Estimates, from a fitted model

Table. ML-estimated band-gap energy [eV].
BiOBr0.21I0.79 = 1.7
BaCuBi0.1B1.9O5 (C2) = 2.4
KNb0.57Ta0.43O3 = 3.2
Bi0.01Mg2Si0.39Ge0.006Sn0.594 = 0.49
C0.96CuI0.04N0.952S0.952 = 3.8
Tl0.98Na0.02TaS3 = 0.78
Ba2TlInS5 = 2.4
Mn1 Se1 Te1 = 1.0
Ag3 Cu3 S8 Tb2 = 1.2
MgSe0.2S0.8 (F-43m) = 4.9
Au1 Cl4 Cs1 = 2.4
Cs3Bi0.31Sb1.69Br9 = 2.5
Tl2.9Ag0.1TaS4 = 2.2
Ag1 Cl6 Pr1 Rb2 = 4.5
Hg5Ga2Se3.2Te4.8 = 0.72
Cl4 H6 Ni1 O6 = 3.3
Ag1 Ba2 Cu3 S5 = 0.9
Ge2 Hg3 Rb2 Se8 = 2.0
Cd0.2Ga0.8Sb0.67Te0.33 = 0.9
Ca2FeOs0.92Re0.08O6 = 1.2
BaLa2Ni2Sb2O11 = 3.0
GeS0.8Se0.2 (Pnma) = 1.5
CdS0.85Pt0.15 = 1.8
Ce6 Cl1 N3 S4 = 1.7